Q: What does ML-r2SCAN give for Ge2O5W (space group C2/m, No. 12)?
A: The ion-clamped dielectric constant (r²SCAN) is 4.23.

Q: What does ML-HSE06 give for ordered MnSn0.5Si0.5O3 (space group Pna21, No. 33)?
A: The low-frequency dielectric constant is 11.4.

Q: What does ML-r2SCAN+rVV10 give for UHCl2 (space group P63/mmc)?
A: The effective hole mass is 21.8 m_0.

Task: estimate the ML-r2SCAN+rVV10 result for Sb2SiS5 (space group P21/c).
Answer: elastic shear modulus 11.5 GPa

Task: estimate the ML-r2SCAN+U and HSE06 result for O7Si2VZn (space group R-3, No. 148).
Answer: high-frequency dielectric constant 3.53

Task: estimate the ML-r2SCAN result for CsAc7Ga6Cu2 (space group P312).
Answer: heat of formation -0.40 eV/atom

Q: What does ML-r2SCAN give for TiRhMn4 (space group P-3m1)?
A: The plasma energy is 1.72 eV.

Task: estimate the ML-HSE06 result for the (20-1) surface of KCeP4O12 (space group C2/c) (from the bulk band edges).
Answer: ionisation energy 7.19 eV

Q: What does ML-r2SCAN on a learned potential's paths give for oxygen vacancy (V(O)) diffusion in Ca2O4Ti (space group P4322, No. 95) (ion charge: -2, path: the easiest)?
A: The Em is 0.59 eV.

Task: estimate the ML-r2SCAN+rVV10 result for BrF2GeTl (space group P21/m, No. 11).
Answer: effective mass of electrons 0.66 m_0

Task: estimate the ML-r2SCAN result for Zr8BiC3 (space group Fd-3m).
Answer: B0 130 GPa

Task: estimate the ML-r2SCAN result for BiGd3O8Sr2 (space group R3m, No. 160).
Answer: high-frequency dielectric constant 4.05